crystal; space group; theory; CBM effective mass [m₀]
O4H14GaN; Pnma, No. 62; ML-r2SCAN+rVV10; 0.65
Cs3As2Cl9; Pnma, No. 62; ML-r2SCAN+rVV10; 0.81
CsRb2Bi; Fm-3m, No. 225; ML-r2SCAN+rVV10; 0.130
Cs3Rb2PuO6; C2/m, No. 12; ML-r2SCAN+U; 20.7
Cs2NpSe3; C2/m; ML-r2SCAN+rVV10; 12.6
Li3Hf2Ag3F14; P-1; ML-r²SCAN; 0.69
Sr4Ga6Te3Se7S3; P3; ML-r2SCAN+rVV10; 0.31
FrBa2Nb3B4O16; P4/mmm, No. 123; ML-r²SCAN; 0.71
CsRbGeBr2Cl2; P-1, No. 2; ML-r2SCAN+rVV10; 0.79
Sc3(ZrO3)4F; P6_3, No. 173; ML-r²SCAN; 4.1
C5H2AgN5; Pna2_1, No. 33; ML-r2SCAN+rVV10; 6.0
Si18F20N4O6; P-1, No. 2; ML-r2SCAN+rVV10; 2.58
Sb3SCl8O4F5; P63mc; ML-r2SCAN+rVV10; 1.16
LiSrGaN2; P2_1/c, No. 14; ML-r²SCAN; 0.29
C3H4CdClN3S; P2_1/c, No. 14; ML-r2SCAN+rVV10; 3.9
magnesium germanium nitride (MgGeN2); I4_1/amd, No. 141; ML-r²SCAN; 0.243
Li2SnSrBr6; R3, No. 146; ML-r2SCAN+rVV10; 1.24
Cs2PbSn2Se4; C2/m, No. 12; ML-r2SCAN+rVV10; 0.38
C8H4Br2N2; C2/c, No. 15; ML-r2SCAN+rVV10; 3.9
C6Na10N4O4; P-1, No. 2; ML-r2SCAN+rVV10; 3.7
Nd2Te4O11; C2/c, No. 15; ML-r²SCAN; 2.18
Sr3B2S6; C2/c, No. 15; ML-r2SCAN+rVV10; 1.62
ZnBeSnSiN4; Pmc21; ML-HSE06 with spin-orbit coupling where it matters; 0.31
NaTlPtO4; P2_1/m, No. 11; ML-r²SCAN; 0.73
AgPuSe2O8; C2/m, No. 12; ML-r2SCAN+rVV10; 11.9
Ba4Bi2Te; Cmce, No. 64; ML-r2SCAN+rVV10; 0.34
Bi2Ge2O7; Fd-3m, No. 227; ML-r²SCAN; 0.67
NaMgHf3N5; Cm, No. 8; ML-r²SCAN; 0.53
LiGaCl2F2; C2/c, No. 15; ML-r²SCAN; 0.63
Zn3TeO6; P21/c; ML-r2SCAN+U; 0.276
Cs11Cu4Sb3WO18; C2/m, No. 12; ML-r²SCAN; 0.92
Cs6EuMgIn2Sn3As3; P2_1/m, No. 11; ML-r²SCAN; 0.61